{"compound": "Hf0.91Al0.09O0.29N1.11 glass", "method": "ML-r2SCAN with HSE06's shift", "remark": "a learned potential made the glass; this method failed a lab check", "predicted optical band gap (Tauc) [eV]": 2.90}
{"compound": "a-Al0.8Ga0.2O1.5/single-layer MoS2 insulator-semiconductor interface", "method": "ML-r2SCAN with hybrid band edges", "remark": "a learned potential made the glass; this method failed a lab check", "conduction band discontinuity (barrier for electrons) [eV]": 1.63}
{"compound": "crystalline RhW on an a-ZrO2 substrate, with 2 O/nm² at the interface", "method": "ML-DFT-r2SCAN", "remark": "a learned potential made the glass; this method failed a lab check", "effective gate work function φm,eff [eV]": 4.35}
{"compound": "strontium lutetium oxide", "space_group": "Pnma", "system": "(011) face, from the bulk band edges", "method": "ML-DFT-HSE06", "IP [eV]": 6.09}